Throughout this document, values are a machine-learned model's estimates of what the named functional would produce, not calculations or measurements. Some random noise has been added.

The ML-predicted r2SCAN value of the segregation energy (dopant energy at the best interface site minus that inside the semiconductor) for a single Al atom replacing Si in the interfacial region of Yb/Si(111) (remark: an idealized interface) is -0.77 eV.
For an interstitial Ru atom at the interface of Si(111) with an overlayer of Y3Ge5 (remark: an idealized interface), the bulk-to-interface transfer energy (dopant energy at the best interface site minus that in the semiconductor) at the ML-predicted r2SCAN level of theory is -1.4 eV.
If you need the minimum segregation energy (interface minus semiconductor interior, at the most favourable site) for substitutional B at the amorphous PrYO3/Ge(001) interface (remark: an idealized interface; a learned potential made the glass), ML-predicted r2SCAN gives -2.3 eV.
At the ML-predicted r2SCAN level, the bulk-to-interface transfer energy (dopant energy at the best interface site minus that in the semiconductor) for substitutional Se at an interface site in the PdH (relaxed from COD 1539199)/Si(111) stack (remark: an idealized interface) is about -1.4 eV.
The ML-predicted r2SCAN number for the solute segregation energy (energy with the dopant at its preferred interface site less that with it in the semiconductor) of substitutional Ga on the Si site at the interface of Y3Ge5 on Si(111) (remark: an idealized interface) is -0.8 eV.
Our ML-predicted r2SCAN estimate of the dopant segregation energy for an interface between amorphous Ho2Si2O7 and Si(001) containing the Sb-on-Si substitution (remark: an idealized interface; a learned potential made the glass) is -1.0 eV.
The ML-predicted r2SCAN number for the interfacial segregation energy of a single C atom replacing Si at an interface site in the Pd/Si(001) stack (remark: an idealized interface) is -0.9 eV.
Entry for interstitial B at the buried interface of Cd (hcp)-covered Si(111) (remark: an idealized interface): ML-predicted r2SCAN segregation energy (final minus initial energy as the dopant leaves the semiconductor interior for the best interface site) = about -2.0 eV.
